Estimates, from a fitted model

For each compound: ML-estimated minimum direct gap [eV]; ML-estimated bulk modulus [GPa]; ML-estimated formation enthalpy [eV/atom]
GaO, 3.84 100 -1.99
C15H36AuO3Re2, 3.15 11 -0.17
Ca₅Sb₄O₁₅, 4.51 160 -2.51
BaAlPS₄, 3.74 28 -1.37
Ge₀.₁₆Sn₀.₈₄O, 2.40 38 -1.46
Eu₂S₃, 1.21 80 -2.18
Sr2As2O7, 5.58 73 -2.39
V₂EuNa₃O₈, 2.67 70 -2.68
Rh₆Co₃GaPrO₁₅, 1.68 210 -1.45
Ge₆Te₁₀Pb, 0.75 28 -0.17
Ba3Ag2Se9, 1.44 35 -1.06
Sr₂Br₀.₉NO₀.₁, 2.90 55 -1.62
Rb2Ce2Cr6Te13, 0.30 38 -0.79
ZnAl0.7Ga1.3O4, 5.54 200 -2.50
Ga₁.₈₆Fe₀.₁₄O₃, 4.22 200 -2.19
Cs2AgBiI2.82Br3.18, 2.25 21 -1.12